According to ML-r²SCAN+rVV10, a-Al0.69La0.2B0.11OxNy (N/(N+O) = 0.82) (remark: a learned potential made the glass) has a ρ of 3.99 g/cc.
At the ML-r²SCAN+rVV10 level, amorphous Bi49Si43Ni8 oxide (remark: a learned potential made the glass) shows a ρ of 6.15 g/cc.
According to ML-r²SCAN+rVV10, a-SiO2-Na2O-BaO (15.6 mol% Na2O and 10.4 mol% BaO, balance SiO2) (remark: a learned potential made the glass) has a ρ of 2.70 g/cc.
At the ML-r²SCAN+rVV10 level, a-Ge41Te35S19P5 (remark: a learned potential made the glass) shows a ρ of 4.72 g/cc.
According to ML-r²SCAN+rVV10, amorphous Si3Se79Te18 (remark: a learned potential made the glass) has a ρ of 4.49 g/cc.
According to ML-r²SCAN+rVV10, a-Te50Ge34S10Se6 (remark: a learned potential made the glass) has a ρ of 5.00 g/cc.
At the ML-r²SCAN+rVV10 level, amorphous Ti0.8As0.2 alloy (remark: a learned potential made the glass) shows a ρ of 4.91 g/cc.
At the ML-r²SCAN+rVV10 level, amorphous Si76Ga12Ca12 oxynitride with 50% N (remark: a learned potential made the glass) shows a ρ of 3.03 g/cc.
At the ML-r²SCAN+rVV10 level, a-SiO2-WO3-MgO (38 mol% WO3 and 15 mol% MgO, balance SiO2) (remark: a learned potential made the glass) shows a ρ of 3.96 g/cc.
According to ML-r²SCAN+rVV10, amorphous Ag56Zn44 oxide (remark: a learned potential made the glass) has a ρ of 6.74 g/cc.
According to ML-r²SCAN+rVV10, a-Zr44Sb39Se17 (remark: a learned potential made the glass) has a ρ of 6.31 g/cc.
At the ML-DFT (r2SCAN) level, amorphous Fe71P23Si6 (remark: a learned potential made the glass) shows a ρ of 6.87 g/cc.
According to ML-r²SCAN+rVV10, a-La2O3-Nb2O5-ZrO2 (28.9 mol% La2O3 and 27.3 mol% Nb2O5, balance ZrO2) (remark: a learned potential made the glass) has a ρ of 5.53 g/cc.
According to ML-DFT (r2SCAN), amorphous Co52P13Ga17Ti18 (remark: a learned potential made the glass) has a ρ of 7.42 g/cc.
According to ML-r²SCAN+rVV10, amorphous Ta59La41 oxide (remark: a learned potential made the glass) has a ρ of 7.33 g/cc.
According to ML-r²SCAN+rVV10, a-SiO2-ZrO2-CaO (27 mol% ZrO2 and 12 mol% CaO, balance SiO2) (remark: a learned potential made the glass) has a ρ of 3.17 g/cc.